Estimates for ideal, clean interfaces

Pnma GdScO3(001) on Cmc21 Sr2Nb2O7(010) by surrogate r2SCAN+rVV10 -> work of separation 1.53 J/m²
Pd₂B(010)/TiO₂(101) (P4₂/mnm) by surrogate r2SCAN+rVV10 (remark: this method failed a lab check: work of separation) -> work of separation 1.23 J/m²
LaRu₂(111)/NdGaO₃(110) by surrogate r2SCAN+rVV10 (remark: this method failed a lab check: work of separation) -> work of separation 2.22 J/m²
TaIr₃(111)/InSe(0001) (P6₃/mmc) by surrogate r2SCAN+rVV10 (remark: this method failed a lab check: work of separation) -> work of separation 1.04 J/m²